MoWBr6N2 in Pna21 was studied in ML-r²SCAN, without spin-orbit coupling, averaged at 300 K, over all directions, where its mean hole mass equals 3 mₑ.

Within ML-r²SCAN+rVV10, a stack of two RbCTeO<sub>3</sub>F<sub>3</sub> monolayers (remark: this method failed a lab check) is found to have a work of separation of 0.24 J/m².

Within ML-r2SCAN meta-GGA, rhombohedral Mg-Ni-Sn compound MgNi<sub>2</sub>Sn in R-3m, rhombohedral is found to have a bulk modulus of 118 GPa.

Within ML-r²SCAN+rVV10 with HSE06 band edges, the Cd (0001)–α-cristobalite-structured SiO<sub>2</sub> (001) interface is found to have an electron barrier of 3.3 eV.

orthorhombic AlSi (aluminum silicide) in Pnma, orthorhombic was studied in ML-r²SCAN, quasi-harmonic to first order, where its mean linear thermal expansion at 300 K by r2SCAN equals 11 10⁻⁶/K.

tetragonal Hf-Mn-Cu compound Hf<sub>4</sub>Mn<sub>3</sub>Cu in P4/mmm, tetragonal was studied in ML-r2SCAN meta-GGA, where its formation energy equals 0.0 eV per atom.

Within ML-r2SCAN meta-GGA, orthorhombic Cu<sub>9</sub>Ni<sub>3</sub>Ge<sub>4</sub>Rh<sub>12</sub> in Cmce, orthorhombic is found to have a plasma frequency of 3.5 eV.

a NiSi<sub>2</sub> (110) contact to single-layer GaSe was studied in ML-r²SCAN+rVV10, where its unrelaxed work of separation equals 0.3 J/m².

W<sub>54</sub>Nb<sub>13</sub>Si<sub>33</sub> metallic glass was studied in ML-r2SCAN meta-GGA (remark: a learned potential made the glass), where its formation energy equals 0.0 eV/atom.

The molybdenum–magnesium anti-site defect pair in monoclinic magnesium dimolybdate (MgMo<sub>2</sub>O<sub>7</sub>) in P2/c, monoclinic (charge: 0) was studied in ML-r²SCAN+U, where its energy to exchange two nearby atoms equals 4.1 eV.

a-B<sub>0.56</sub>Al<sub>0.44</sub>O<sub>0.6</sub>N<sub>0.6</sub> was studied in ML-r2SCAN meta-GGA (remark: a learned potential made the glass), where its static dielectric constant equals 7.1.

A (101) slab of tetragonal BaSnP<sub>2</sub> (barium tin phosphide) in I4/mcm, tetragonal was studied in ML-r²SCAN+rVV10, where its surface energy equals 0.7 J/m².